Ca3Au3Sn2 in Cmcm / ML-r2SCAN / resistivity–mean free path product (ρλ) 28.2 ×10⁻¹⁶ Ω m²
C6H8N2O2S in P-1 / ML-r2SCAN+rVV10 / average speed of sound 2.35 km s⁻¹
V2AgBi2AsWO14 in P-1, temperature: 300 K / ML-r2SCAN+rVV10 / lattice contribution to the thermal conductivity with 100 nm grains 1.22 W/mK
Zr5Sc5Ti9Si14Pd9 in P-3m1 / ML-r2SCAN / universal anisotropic index 0.159